Ga2BiO5 (space group Pnnm, #58) | ML-r2SCAN+rVV10 | mean electron effective mass 1.01 m_e
SrLiBS3 (space group Pnma, #62) | ML-r2SCAN+rVV10 | mean electron effective mass 1.06 m_e
Ag8CoGa3Al4O16 (space group P-1, #2) | ML-r2SCAN | mean electron effective mass 0.67 m_e
C5H5SrN2O4 (space group C2/c, #15) | ML-r2SCAN+rVV10 | mean electron effective mass 8.1 m_e